Estimated by a model fitted to DFT

ML-estimated DFT-HSE06 run on polar orthorhombic HfO2 (space group Pca21), O-site Si adjacent to O-site Te (remark: shallow levels aren't counted) finished: (8+/6+) transition level above the valence band = 0.89 eV
ML-estimated DFT-HSE06 run on fluorite CeO2, O-site As adjacent to a Ce vacancy finished: complex binding energy (energy released on pairing) for (As_O-V_Ce)[+] from As_O[3+] + V_Ce[2−] = 6.14 eV
ML-predicted DFT-HSE06 run on alpha-quartz SiO2 (space group P3221), Si vacancy adjacent to interstitial Na finished: complex binding energy (energy released on pairing) for Fermi level at the valence band maximum = 0.27 eV
ML-DFT-HSE06 run on HfZrO4 (space group Pc), I on O's site next to Sr on Hf's site, an ordered alloy (remark: shallow levels aren't counted) finished: (3+/+) transition level above the valence band = 1.09 eV
estimated DFT-HSE06 run on cubic ZnTe (space group F-43m), Zn-site Cd adjacent to Te-site N finished: complex binding energy (energy released on pairing) for neutral defects = 0.26 eV
estimated DFT-HSE06 run on wurtzite GaN (space group P63mc), Ga-site Ge adjacent to interstitial Na finished: complex binding energy (energy released on pairing) for (Ge_Ga-Na_i)[0] from Ge_Ga[+] + Na_i[+] + 2 e⁻ = -0.36 eV
estimated DFT-HSE06 run on zinc-blende GaAs (space group F-43m), interstitial Cr next to interstitial Cr finished: complex binding energy (energy released on pairing) for Fermi level at the valence band maximum = 0.01 eV
ML-DFT-r2SCAN run on diamond-cubic Si (space group Fd-3m), diffusion of interstitial Ni, singly positive finished: migration barrier = 0.18 eV
surrogate DFT-HSE06 run on zinc-blende SiGe (space group F-43m), Be on Ge's site next to O on Ge's site, an ordered alloy (remark: shallow levels aren't counted) finished: (0/−) acceptor level above the valence band = 0.79 eV
ML-predicted DFT-r2SCAN run on zinc-blende AlAs, vacancy-mediated Br diffusion on the As sublattice, charge state -1 finished: migration barrier = 2.79 eV
ML-predicted DFT-HSE06 run on zircon-type ZrSiO4, Si-site Al adjacent to interstitial Cu finished: complex binding energy (energy released on pairing) for neutral defects = 5.81 eV
surrogate DFT-HSE06 run on beta-Si3N4 (space group P63/m), Si-site Re adjacent to Si-site Sn finished: complex binding energy (energy released on pairing) for neutral defects = 0.15 eV
ML-predicted DFT-HSE06 run on zinc-blende InP (space group F-43m), P-site Ga adjacent to P-site Te (remark: shallow levels aren't counted) finished: (2+/+) double donor level above the valence band = 0.28 eV
ML-DFT-HSE06 run on monoclinic InGaZnO4 (space group P2/m), In-site Ti adjacent to In-site Ti, alloy with ordered site occupancy finished: complex binding energy (energy released on pairing) for (Ti_In-Ti_In)[2+] from Ti_In[+] + Ti_In[+] = -0.19 eV
ML-predicted DFT-r2SCAN run on hexagonal La2O3 (space group P-3m1), diffusion of interstitial Ta, triply positive finished: migration barrier = 1.67 eV
ML-DFT-HSE06 run on h-BN, interstitial K adjacent to interstitial Ni finished: complex binding energy (energy released on pairing) for neutral defects = 2.01 eV
ML-estimated DFT-HSE06 run on alpha-Al2O3 (space group R-3c), La on Al's site next to interstitial Cr finished: complex binding energy (energy released on pairing) for neutral defects = 0.42 eV
estimated DFT-HSE06 run on zinc-blende BAs, As antisite on the B site adjacent to interstitial Na (remark: shallow levels aren't counted) finished: (2+/+) double donor level above the valence band = 0.54 eV
surrogate DFT-HSE06 run on tetragonal rutile SnO2, Sn-site La adjacent to Sn-site Ta (remark: shallow levels aren't counted) finished: (+/0) donor level above the valence band = 0.44 eV
estimated DFT-HSE06 run on alpha-CaF2, F-site Ga adjacent to Ca-site Nb finished: complex binding energy (energy released on pairing) for (Ga_F-Nb_Ca)[7+] from Ga_F[4+] + Nb_Ca[3+] = -1.66 eV
estimated DFT-HSE06 run on α-quartz GeO2 (space group P3121), Ge-site La adjacent to O-site S finished: complex binding energy (energy released on pairing) for Fermi level at the host's own trapped hole's level = 2.34 eV
ML-DFT-HSE06 run on beta-Ga2O3 (space group C2/m), Ga-site Li adjacent to a native O interstitial finished: complex binding energy (energy released on pairing) for (Li_Ga-O_i)[−] from Li_Ga[−] + O_i[0] = 1.59 eV
ML-DFT-HSE06 run on diamond-cubic C (space group Fd-3m), diffusion of interstitial vanadium, doubly positive finished: migration barrier = 2.29 eV
estimated DFT-HSE06 run on wurtzite ZnO (space group P63mc), O-site Cl adjacent to O-site Si finished: complex binding energy (energy released on pairing) for Fermi level in the middle of the gap = 0.17 eV
ML-predicted DFT-HSE06 run on w-AlN, Al-site Si adjacent to Al-site W finished: complex binding energy (energy released on pairing) for (Si_Al-W_Al)[−] from Si_Al[+] + W_Al[2−] = 1.27 eV
estimated DFT-HSE06 run on diamond-cubic Ge (space group Fd-3m), substitutional Si dopant adjacent to a substitutional W dopant (remark: shallow levels aren't counted) finished: (2+/+) double donor level below the conduction band = 0.41 eV
ML-predicted DFT-HSE06 run on 4H-SiC, C-site As adjacent to C-site Sb finished: complex binding energy (energy released on pairing) for neutral defects = -0.49 eV
ML-predicted DFT-HSE06 run on monoclinic ZrO2, Zr-site Ba adjacent to interstitial Fe finished: complex binding energy (energy released on pairing) for (Ba_Zr-Fe_i)[−] from Ba_Zr[2−] + Fe_i[+] = 0.76 eV
ML-predicted DFT-HSE06 run on tetragonal SrTiO3 (space group I4/mcm), Sr-site Mo adjacent to interstitial Fe (remark: shallow levels aren't counted) finished: (+/0) donor level below the conduction band = 0.3 eV
ML-DFT-HSE06 run on zinc-blende GaP (space group F-43m), Be on Ga's site next to Ta on Ga's site finished: complex binding energy (energy released on pairing) for (Be_Ga-Ta_Ga)[−] from Be_Ga[−] + Ta_Ga[0] = 0.1 eV
ML-estimated DFT-HSE06 run on sinoite (Si2N2O), O-site Cl adjacent to O-site S (remark: shallow levels aren't counted) finished: (+/−) transition level below the conduction band = 2.19 eV
surrogate DFT-HSE06 run on rhombohedral LaAlO3 (space group R-3c), Hf on La's site next to Sb on Al's site finished: complex binding energy (energy released on pairing) for Fermi level at the conduction band minimum = 0.62 eV